Every entry in this file is a machine-learned estimate of what the listed functional would return, not a calculated or measured result. Some random noise has been added.

Going by ML-r2SCAN, the bulk-to-interface transfer energy (dopant energy at the best interface site minus that in the semiconductor) for an interstitial B atom at the buried interface of PtSn4 (relaxed from COD 1522862)-covered Si(110) (remark: an idealized interface) should be about -3.7 eV.
Applied to Cr at an interstitial site in the interfacial region of Rh/SiGe(001) (remark: an idealized interface), ML-r2SCAN gives the minimum segregation energy (interface minus semiconductor interior, at the most favourable site) as -1.8 eV.
With ML-r2SCAN, the interfacial segregation energy (energy at the preferred interface site, taking the semiconductor interior as zero) for interstitial N in the interfacial region of Na/Si(001) (remark: an idealized interface) is -1.7 eV.
For the Ag_i defect in the interfacial region of Ca/Si(111) (remark: an idealized interface), ML-r2SCAN gives the segregation energy (minimum dopant energy over interface sites minus its energy within the semiconductor) as -3.3 eV.
Based on ML-r2SCAN, the segregation energy (best interface site versus semiconductor bulk, negative values favour pile-up) for the Mo3Si (A15)/Ge(001) heterointerface hosting Bi occupying one Ge site (remark: an idealized interface) is estimated at -0.70 eV.
For the segregation energy (dopant energy at the best interface site minus that inside the semiconductor) of an interstitial Cu atom where Rh meets Si(111) (remark: an idealized interface), ML-r2SCAN yields about -1.1 eV.
Property: interfacial segregation energy; system: one S atom in place of a host Si atom where ZrCu5 meets Si(111) (remark: an idealized interface); ML-r2SCAN value: -1.8 eV.
Here the bulk-to-interface segregation energy for Pt at an interstitial site sitting between the ZrSi2 film and the SiGe(110) surface (remark: an idealized interface) is given by ML-r2SCAN as -2.6 eV.
